Surrogate-model predictions for possibly hypothetical materials

formula	space group	functional	D_calc [g/cc]
Sn₃ZnO₄	C2/m, monoclinic	ML-hybrid DFT (HSE06)	6.07